Estimates for ideal, clean interfaces

Crystal & Functional & Remark & Result \\
\hline
Fd$\bar{3}$m YNi$_2$(111)/Pmmn Cu$_3$Al(100) junction & estimated r²SCAN+rVV10 & - & work of interfacial separation 3.15 J m-2 \\
Fm-3m CaTe(100) on I41/amd HfSiO4(110) & estimated r²SCAN+rVV10 & - & work of interfacial separation 0.51 J m-2 \\
In(101) on TiAl-ended Ti3AlN(001) (antiperovskite structure) & estimated r²SCAN+rVV10 & this method has passed no lab check, and failed one on pairs that react & work of separation (WoS) 1.98 J m-2 \\
R$\bar{3}$m HgIn(01$\bar{1}$2)/Pm$\bar{3}$m MgAu(110) junction & estimated r²SCAN+rVV10 & - & work of interfacial separation 1.39 J m-2 \\